Surrogate-model predictions

1. rhombohedral perovskite lanthanum aluminate, pair made of a beryllium-on-aluminum substitution and interstitial lanthanum (Be_Al–La_i): surrogate HSE (remark: shallow levels aren't counted) transition level ε(+1/0) measured from the VBM 4.88 eV
2. silicon, pair made of interstitial chlorine and interstitial sodium (Cl_i–Na_i): estimated HSE pairing energy for (Cl_i–Na_i)[+2] formed from Cl_i[+1] + Na_i[+1] (isolated defects minus complex) -0.06 eV
3. zircon-type ZrSiO4, pair made of a gallium-on-silicon substitution and a lutetium-on-silicon substitution (Ga_Si–Lu_Si): estimated HSE (remark: shallow levels aren't counted) acceptor ionization energy (0/-1) 1.01 eV
4. 2H-molybdenum disulfide (#194), pair made of a zinc-on-molybdenum substitution and interstitial chromium (Zn_Mo–Cr_i): ML-estimated HSE pairing energy for (Zn_Mo–Cr_i)[-2] formed from Zn_Mo[-3] + Cr_i[+1] (isolated defects minus complex) 2.23 eV
5. monoclinic zirconia (#14), zinc diffusing interstitially, charge state +2: ML-predicted r²SCAN migration barrier 2.14 eV
6. IGZO (#10), pair made of an indium vacancy defect and interstitial sodium (Vac_In–Na_i), chemically ordered alloy: ML-HSE (remark: shallow levels aren't counted) transition level ε(-1/-2) measured from the VBM 1.05 eV
7. wurtzite beryllium oxide (#186), iodine diffusing interstitially, charge state +1: ML-r²SCAN migration barrier 1.92 eV
8. carbon (#227), pair made of substitutional beryllium and substitutional selenium (Be_C–Se_C): ML-estimated HSE pairing energy for (Be_C–Se_C)[-1] formed from Be_C[-2] + Se_C[+1] (isolated defects minus complex) 3.53 eV
9. alpha-Al2O3 (R-3c), C on O's site next to Na on Al's site: ML-estimated HSE (remark: shallow levels aren't counted) transition level ε(-3/-4) measured from the VBM 5.51 eV
10. zinc-blende GaAs (F-43m), O on As's site next to Ti on Ga's site: surrogate HSE pairing energy for (O_As–Ti_Ga)[+2] formed from O_As[+1] + Ti_Ga[+1] (isolated defects minus complex) 0.04 eV
11. monoclinic hafnium oxide, pair made of a carbon-on-hafnium substitution and interstitial chromium (C_Hf–Cr_i): ML-HSE (remark: shallow levels aren't counted) donor ionization energy (+1/0) 2.37 eV
12. c-indium oxide, pair made of a tungsten-on-indium substitution and a tungsten-on-indium substitution (W_In–W_In): ML-estimated HSE (remark: shallow levels aren't counted) transition level ε(+5/+4) measured from the VBM 1.85 eV
13. cadmium telluride, vacancy-assisted diffusion of substitutional germanium on cadmium sites, charge state 0: surrogate r²SCAN migration barrier 1.74 eV
14. zinc-blende ZnS (F-43m), Mg on Zn's site next to a vacancy of S: ML-estimated HSE (remark: shallow levels aren't counted) transition level ε(+2/0) measured from the VBM 1.51 eV
15. h-boron nitride, pair made of a nitrogen-on-boron antisite defect and interstitial cobalt (N_B–Co_i): ML-HSE pairing energy for (N_B–Co_i)[+1] formed from N_B[0] + Co_i[+1] (isolated defects minus complex) 1.8 eV
16. low quartz (silica), pair made of a phosphorus-on-silicon substitution and a silicon-on-oxygen antisite defect (P_Si–Si_O): surrogate HSE pairing energy for neutral defects (isolated defects minus complex) 4 eV
17. wurtzite GaN (P63mc), Mn on Ga's site next to Sr on Ga's site: surrogate HSE pairing energy for neutral defects (isolated defects minus complex) 1.14 eV
18. beta-silicon carbide, pair made of an arsenic-on-carbon substitution and a boron-on-carbon substitution (As_C–B_C): ML-predicted HSE (remark: shallow levels aren't counted) transition level ε(+1/0) measured from the VBM 0.48 eV
19. beta-gallium oxide (#12), pair made of a beryllium-on-gallium substitution and interstitial fluorine (Be_Ga–F_i): estimated HSE pairing energy for Fermi level at the host's own trapped hole's level (isolated defects minus complex) 0.35 eV
20. ordered Hf0.5Zr0.5O2 (#7), pair made of a gallium-on-hafnium substitution and a germanium-on-hafnium substitution (Ga_Hf–Ge_Hf), chemically ordered alloy: ML-estimated HSE (remark: shallow levels aren't counted) transition level ε(+2/+1) measured from the VBM 0.44 eV
21. rutile germanium dioxide (#136), sulfur diffusing interstitially, charge state -2: surrogate r²SCAN migration barrier 0.74 eV
22. gallium phosphide, pair made of a carbon-on-phosphorus substitution and interstitial gallium (C_P–Ga_i): ML-estimated HSE pairing energy for E_F = E_v + E_g/2 (isolated defects minus complex) 0.95 eV
23. hexagonal lanthanum oxide (#164), pair made of a carbon-on-oxygen substitution and interstitial nickel (C_O–Ni_i): surrogate HSE (remark: shallow levels aren't counted) transition level ε(+4/+2) measured from the VBM 2.8 eV
24. zinc-blende InP (F-43m), Re on In's site next to Ta on In's site: ML-predicted HSE pairing energy for (Re_In–Ta_In)[0] formed from Re_In[0] + Ta_In[0] (isolated defects minus complex) 0.32 eV